Surrogate-model predictions

## film of L12 Ni₃Si(110) on α-Ta(100)
surrogate r2SCAN+rVV10 results
work of separation: 5.9 J/m^2

## film of hexagonal AlN(10-10) on rhombohedral RbHoS₂(0001)
surrogate r2SCAN+rVV10 results
work of separation: 0.3 J/m^2

## P-6m2 WC(10-10) on P4/mbm Hf3Si2(100)
surrogate r2SCAN+rVV10 results
work of separation: 4.3 J/m^2

## film of cubic Cu₃Au(111) on orthorhombic TaNi₃(010)
surrogate r2SCAN+rVV10 results
work of separation: 3.7 J/m^2

## Im-3m Na(111) on P3112 V6C5(0001)
surrogate r2SCAN+rVV10 results
work of separation: 1.5 J/m^2

## Y(0001) on LaOCl(001) (matlockite structure)
surrogate r2SCAN+rVV10 results
remark: this method failed a lab check: a work of adhesion's change between two substrates
work of separation: 0.8 J/m^2

## film of bcc Cr(100) on hexagonal WC(11-20)
surrogate r2SCAN+rVV10 results
work of separation: 4.5 J/m^2

## film of tetragonal PdHg(101) on hexagonal Mo₂GaC(10-12)
surrogate r2SCAN+rVV10 results
work of separation: 2.3 J/m^2

## film of tetragonal Ta₄N₅(001) on cubic BaSe(100)
surrogate r2SCAN+rVV10 results
remark: this method failed a lab check: work of separation
work of separation: 1 J/m^2

## film of tetragonal InGaP₂(100) [zincblende (110)] on tetragonal LaCuOS(102)
surrogate r2SCAN+rVV10 results
work of separation: 0.9 J/m^2

## film of tetragonal Ni₂B(211) on orthorhombic HfSi₂(010)
surrogate r2SCAN+rVV10 results
work of separation: 4.1 J/m^2

## film of hexagonal ZrB₂(10-11) on cubic BaS(100)
surrogate r2SCAN+rVV10 results
remark: this method failed a lab check: work of separation
work of separation: 1.4 J/m^2

## film of rhombohedral LiRhO₂(10-14) on rhombohedral Y₆WO₁₂(11-20)
surrogate r2SCAN+rVV10 results
work of separation: 1.4 J/m^2

## film of trigonal HfS₂(0001) on rhombohedral Bi₂Se₃(0001)
surrogate r2SCAN+rVV10 results
work of separation: 0.2 J/m^2

## film of tetragonal Mn₂Au(001) on orthorhombic inverse perovskite Sr₃SiO(010)
surrogate r2SCAN+rVV10 results
remark: this method failed a lab check: work of separation
work of separation: 1.2 J/m^2

## film of cubic TmAu(100) on SiO₂(110) (I-42d)
surrogate r2SCAN+rVV10 results
remark: this method failed a lab check: work of separation
work of separation: 2.9 J/m^2

## film of tetragonal Mo₂N(100) on monoclinic ZrTe₃(001)
surrogate r2SCAN+rVV10 results
work of separation: 1.4 J/m^2

## film of monoclinic Ni₃Sn₄(001) on monoclinic Al₂O₃(100)
surrogate r2SCAN+rVV10 results
remark: this method failed a lab check: work of separation
work of separation: 0.5 J/m^2

## In(101)/MoO₃(100) (molybdite structure) interface
surrogate r2SCAN+rVV10 results
remark: this method failed a lab check: a work of adhesion's change between two substrates
work of separation: 0.8 J/m^2

## film of tetragonal Cr₅B₃(001) on cubic FeNi₃(100)
surrogate r2SCAN+rVV10 results
work of separation: 6.5 J/m^2

## film of D019 Ti₃Al(10-10) on orthorhombic BaPd(010)
surrogate r2SCAN+rVV10 results
work of separation: 1.9 J/m^2

## film of trigonal Ti₃O(0001) on tetragonal Sn(101)
surrogate r2SCAN+rVV10 results
work of separation: 3 J/m^2

## R-3m KPrTe2(10-14) on Pnma SrCaGe(100)
surrogate r2SCAN+rVV10 results
work of separation: 0.7 J/m^2

## film of cubic ScAl₃(100) on tetragonal BaNb₄O₆(001)
surrogate r2SCAN+rVV10 results
work of separation: 2.2 J/m^2

## film of cubic Laves phase YRh₂(100) on cubic YIr₂(100)
surrogate r2SCAN+rVV10 results
work of separation: 5 J/m^2

## Pt(111)/NiGe(111) (MnP structure) interface
surrogate r2SCAN+rVV10 results
remark: this method has passed no lab check, and failed one on pairs that react
work of separation: 3.9 J/m^2

## Cmmm Ta5B6(010) on Fm-3m CaF2(110)
surrogate r2SCAN+rVV10 results
remark: this method failed a lab check: work of separation
work of separation: 0.6 J/m^2

## Fm-3m Pd(100) on P-6m2 NbN(10-12)
surrogate r2SCAN+rVV10 results
work of separation: 4.5 J/m^2

## film of cubic HfB₁₂(110) on D03 LaMg₃(110)
surrogate r2SCAN+rVV10 results
work of separation: 4 J/m^2

## film of orthorhombic SrSi₆N₈(100) on rhombohedral RbLaSe₂(10-14)
surrogate r2SCAN+rVV10 results
work of separation: 1.6 J/m^2

## film of cubic BaNbO₃(100) on cubic GaAs(110)
surrogate r2SCAN+rVV10 results
remark: this method failed a lab check: work of separation
work of separation: 0.9 J/m^2

## film of cubic YZn(100) on cubic SrF₂(111)
surrogate r2SCAN+rVV10 results
remark: this method failed a lab check: work of separation
work of separation: 0.8 J/m^2